Estimates from a network trained on simulations for materials that may not exist.

We ran ML-r²SCAN with HSE06 band edges on Si_As in MgAs₂ (I4₁22, #98) (remark: further charges may be stable) and found that its (0/-) CTL above the VBM is 0.61 eV.

When N on O's site in BaO (Fm-3m) is calculated with ML-r²SCAN with HSE06 band edges (remark: further charges may be stable), the (0/-) CTL above the VBM is 2.18 eV.

We ran ML-r²SCAN+rVV10 with HSE06 band edges on Ni_Sn in tin disulfide (P-3m1, #164) (remark: further charges may be stable) and found that its (0/-) CTL above the VBM is 1.76 eV.

We ran ML-r²SCAN+rVV10 with HSE06 band edges on Li_Be in SnBeAg₂Se₄ (I-42m, #121) (remark: further charges may be stable) and found that its (0/-) CTL above the VBM is 0.07 eV.

When As vacancy in Sr6Sb3As (P21/c) is calculated with ML-r²SCAN+rVV10 with HSE06 band edges (remark: further charges may be stable), the (0/-) CTL above the VBM is 1.70 eV.

When interstitial Co in Mg2CoSi2WS10 (P-4m2) is calculated with ML-r²SCAN+rVV10 with HSE06 band edges (remark: further charges may be stable), the (0/-) CTL above the VBM is 1.80 eV.

We ran ML-DFT-HSE06 on Vac_Na in Na₂GeS₃ (P2₁, #4) (remark: further charges may be stable) and found that its (0/-) CTL above the VBM is 0.78 eV.

We ran ML-DFT-HSE06 on C_As in pyrite-type platinum diarsenide (remark: further charges may be stable) and found that its (0/-) CTL above the VBM is 0.03 eV.

When Vac_Cu in SnCuSm₃S₇ (P6₃, #173) is calculated with ML-DFT-HSE06 (remark: further charges may be stable; 4f levels left out), the (0/-) CTL above the VBM is 0.34 eV.

We ran ML-DFT-HSE06 on O_Bi in Bi₄Au₃Sm₃ (I-43d, #220) (remark: further charges may be stable; 4f levels left out) and found that its (0/-) CTL above the VBM is 0.45 eV.

When O_F in InScF₄ (C2/c, #15) is calculated with ML-r²SCAN with HSE06 band edges (remark: further charges may be stable), the (0/-) CTL above the VBM is 0.93 eV.

We ran ML-r²SCAN+rVV10 with HSE06 band edges on Li_Hg in ordered Hg₀.₅Zn₀.₅Te (P-4m2, #115) (remark: further charges may be stable) and found that its (0/-) CTL above the VBM is 0.02 eV.